# Predictions of a model fitted to DFT for materials that may not exist (not simulated directly)

Ag2W5Se12 in P2
functional: ML-r2SCAN+rVV10
bulk modulus: 40 GPa

crystalline Ir3Ru–amorphous Al2O3 interface
functional: ML-r2SCAN meta-GGA
remark: a learned potential made the glass; this method failed a lab check
effective work function: 5.3 eV

Sr7In3O2 in Pmna
functional: ML-r2SCAN meta-GGA
phonon-limited resistivity at 300 K: 87 μΩ cm

Au6AlSi in P2_1
functional: ML-r2SCAN meta-GGA
estimated band gap: 0.0 eV